Estimates, from a fitted model

Columns: ML-estimated forbidden gap [eV]; ML-estimated room-temperature thermal conductivity [W m⁻¹ K⁻¹]
Ba2B3.6Bi2.4O11 3.49, 1.50
Na2Zn3Te4O12 3.98, 1.18
Sc0.9Mg0.1CuO2 3.85, 5.2
Ce2Ni2S5 0.48, 1.68
Pb1.86Cu0.6Zn0.4Te4 0.29, 0.55
ZnSF 2.91, 2.13
SrCuBiSe3 0.98, 0.58
Cs2Sn0.93In0.05I5.95 1.24, 0.406
Sr10As6SeO24 3.75, 1.67
rhombohedral Ge0.38Sn0.62Te [R3m, no. 160] 0.45, 0.92
Ca2MnGe2S6O 3.10, 1.31
Sc2SnS5 1.62, 2.31
Cs2Rb0.8Na0.2LuCl6 7.18, 0.67
orthorhombic CsTb2TlO4 [Cmcm, no. 63] 3.33, 1.21
AgNd0.7La0.3Se2 1.59, 0.62
BeO0.3S0.7 4.71, 28.1
Ga3Pb5F18.05Cl0.95 5.37, 1.01
As2Os0.94Ni0.06 0.85, 11.0
CdBi2S2Br4 2.05, 0.479
AgAlO1.9Te0.1 2.88, 3.90
IO0.0384S1.8816 2.02, 1.31
BaS1.49Se1.51Zr 1.44, 1.06
SnCl 1.93, 4.79
Sr1.8Ca0.2ZnO2Cl2 3.77, 1.83
GaAs0.08N0.92 [P63mc] 2.59, 32.9
Ba6Sc2SnS11 2.38, 0.82
KSmSnSe4 1.88, 0.90
GeO0.17Se0.83 1.28, 1.02
orthorhombic Rb2GeCu2S4 [Ibam, no. 72] 2.58, 0.98
Mg0.95Be0.05F2 12.09, 13.4
Bi4S9Sr3 1.08, 0.86
Ba5Cd(Ga2O5)3 4.04, 2.25